compound & space group & functional & result \\
\hline
Rb2MoSb6O24I2 & P-3m1 & ML-HSE06+D3 & bandgap calculated with spin–orbit coupling (SOC) 3.55 eV \\
Nb2Pb2O7 & Fd-3m & ML-r²SCANh & cell volume per atom 14.0 Å^3/atom \\
NpMoO6Ag2 & P-1 & ML-r²SCAN shifted to the HSE06 gap & real part of the complex refractive index at 589 nm 2.61 \\
NiRuCa & Imma & ML-r²SCAN & hyperbolic bandwidth 0.000 eV \\